Estimates for ideal, clean interfaces

We ran estimated r2SCAN+rVV10 on the rhombohedral PdCoO2(01-12)/cubic Ta(110) interface and found that its interface separation energy is 4.3 J/m².

When the hexagonal Tl(0001)/rhombohedral ZnGeO3(0001) interface is calculated with estimated r2SCAN+rVV10 (remark: this method failed a lab check: work of separation), the interface separation energy is 0.66 J/m².